monoclinic BaCuZn4 (space group C2/m, no. 12) by ML-r2SCAN => bare plasma frequency ωpl 4.25 eV
HgxCd1−xS (x = 0.5)/Hg0.1875Cd0.1875Mg0.625S0.9375Te0.0625 heterojunction, (001) orientation, at the in-plane lattice constant of InP by ML-HSE06+SOC (remark: this method failed a lab check) => CBM of Hg0.1875Cd0.1875Mg0.625S0.9375Te0.0625 relative to Hg0.5Cd0.5S 0.99 eV
orthorhombic CaTaO2N (space group Pmc21, no. 26) by ML-r²SCANh (remark: without LO-TO splitting) => highest optical phonon frequency at Γ 982 cm-1
α-Mg2C3, B_i defect, in the growth that favours it most by ML-r²SCAN with HSE06 band edges (remark: further charges may be stable) => formation energy ΔEf with the Fermi level at the center of the bandgap 3.72 eV